Wherever a method is named below, the value is a machine-learned estimate of what it would give, not a calculation or measurement. Some random noise has been added.

This section concerns the V (110)/TiO2 (100) (rutile structure) interface after the addition of silicon at a coverage of 0.69 ML (remark: not checked against measurements), whose interfacial work of separation (both surfaces relaxed, impurity retained by the one that binds it more strongly) in surrogate r²SCAN is 0.9 J m⁻².
Modelling Nb (110) bonded to SrO-terminated SrTiO3 (001) (cubic perovskite type) with 3.3e14 atoms/cm² of carbon in between (remark: this method failed a lab check: a work of adhesion's change between two substrates) with surrogate r2SCAN+rVV10, one finds that the relaxed interfacial work of separation is 1.4 J m⁻².
For the relaxed work of separation (cost per unit area of detaching the film, with the impurity on the more favourable face) for the Sb (0001)/LaPO4 (010) (monazite type) stack with nitrogen at a dose of 2.3e14 cm^-2 between the layers (remark: this method failed a lab check: a work of adhesion's change between two substrates), the surrogate r2SCAN+rVV10 value is about 0.3 J m⁻².
With surrogate r²SCAN, the relaxed adhesion energy (work per area to split the interface, minimized over which surface keeps the impurity) for TiAl (101) in contact with IrO2 (100) (rutile type) across an interface containing 1/3 ML of hydrogen (remark: not checked against measurements) is about 4.5 J m⁻².
The surrogate HSE06 result for the association energy for neutral defects (energy cost of separating the pair) of a Co interstitial adjacent to a Ta interstitial in wurtzite zinc(II) oxide is about 1.71 eV.
The table lists the surrogate HSE06 binding energy of the complex (neutral defects, positive if bound) for a boron self-interstitial adjacent to a vacant nitrogen site in h-boron nitride (No. 194) as 6.6 eV.
Note that the surrogate HSE06 total complex binding energy (summed formation energies of the neutral constituents minus that of the neutral cluster) for a vacancy decorated with one Te and three Zn on adjacent substitutional sites in diamond cubic Si (Fd-3m) is 8.39 eV.
What does surrogate r²SCAN give for the relaxed separation work of NbSi2 (0001) (C40 type) covered first with oxygen at a dose of 1.0e15 cm^-2 and then with In (101) (remark: not checked against measurements)? 0.58 J m⁻².
The surrogate HSE06 result for the complex binding energy for neutral defects (> 0 is attractive) of Au on Si's site next to interstitial W in HfSiO4 (I41/amd) is 7.18 eV.
Modelling the B_i–Li_i complex in rock-salt MgO with surrogate HSE06, one finds that the pairing energy (neutral defects, positive means attraction) is 1.83 eV.
Surrogate HSE06 predicts the pairing energy for neutral defects (isolated defects minus complex) for the vacancy-Ru pair (VGe–RuGe) in tetragonal GeO₂ to be about 2.8 eV.
Our surrogate HSE06 estimate of the pair stabilization energy (energy saved by combining two neutral defects into a neutral complex) for the nearest-neighbour configuration of calcium occupying one Mo site and one arsenic atom in place of a host Se atom in 1L MoSe2 is 0.5 eV.
Turning to an interstitial aluminum atom attached to the vacancy-dopant cluster Mg2V in elemental silicon-I, the surrogate HSE06 capture energy (drop in energy on adding one neutral interstitial to the neutral cluster) amounts to 3.1 eV.
Question: For the Cr–In complex (Cr_{i}–In_{Al}) in rhombohedral perovskite lanthanum aluminum oxide, what is the complex binding energy (neutral pair from neutral constituents, isolated defects minus complex) in surrogate HSE06? Answer: 0.68 eV.
